Estimated by a model fitted to DFT

ZnSe (zinc selenide), migration of the Ta_Zn–V_Zn pair, q = -2
functional: estimated DFT (r2SCAN)
migration barrier: 1.63 eV

corundum alumina [R-3c], interstitial tin (Sn_i) diffusion, q = +2
functional: ML-estimated hybrid DFT (HSE06)
migration barrier: 2.57 eV

TiN (titanium nitride), migration of the Zr_N–V_N pair
functional: ML-estimated DFT (r2SCAN)
migration barrier: 3.72 eV

MgO (magnesium oxide), migration of the Ag_Mg–V_Mg pair, q = -3
functional: ML-estimated DFT (r2SCAN)
migration barrier: 1.98 eV

diamond-cubic carbon [Fd-3m], migration of the Bi_C–V_C pair, q = -2
functional: estimated DFT (r2SCAN)
migration barrier: 9.54 eV

LiTaO3 [R3c], Ru migration by the interstitial mechanism, rhombohedral, charge +3
functional: ML-DFT (r2SCAN)
migration barrier: 2.48 eV

polar orthorhombic hafnium oxide [Pca21], interstitial nitrogen (N_i) diffusion, q = -3
functional: surrogate DFT (r2SCAN)
migration barrier: 1.28 eV

ZnS [F-43m], As migration by the interstitial mechanism, zinc-blende, charge +3
functional: surrogate DFT (r2SCAN)
migration barrier: 1.19 eV

anatase titanium dioxide [I41/amd], interstitial molybdenum (Mo_i) diffusion, q = +3
functional: ML-DFT (r2SCAN)
migration barrier: 1.56 eV

wurtzite beryllium oxide [P63mc], interstitial germanium (Ge_i) diffusion, q = 0
functional: ML-predicted DFT (r2SCAN)
migration barrier: 1.01 eV

Mo (molybdenum), migration of the K_Mo–V_Mo pair
functional: ML-DFT (r2SCAN)
migration barrier: 1.8 eV

YF3 [Pnma], B migration by the interstitial mechanism, orthorhombic, charge -1
functional: ML-DFT (r2SCAN)
migration barrier: 0.99 eV